Estimates, from a fitted model

# ML-estimated electron work function [electron-volts]; ML-estimated volume per atom [Å³/atom]; ML-estimated Debye temperature [kelvin]; ML-estimated modulus of compression [GPa]; ML-estimated nanoindentation hardness [GPa]
Ir0.5Mg0.5 is 3.9 15.03 320 160 3.7
Sr0.15Ba0.85Ge2O5 is 4.9 14.22 380 80 6.1
Cs2KAsF6 is 4.0 20.4 190 23 1.3
CuSb(PSe3)2 is 5.2 24.5 180 30 1.5
Tm2Co12P7 is 4.3 12.07 460 190 9
SnH6Br3NO (space group Pm-3m) is 4.8 16.03 180 15 0.8
Ge2Mo2C is 4.6 13.80 440 190 6.6
Kr0.95Yb0.05 is 3.8 45.0 77 4.4 0.35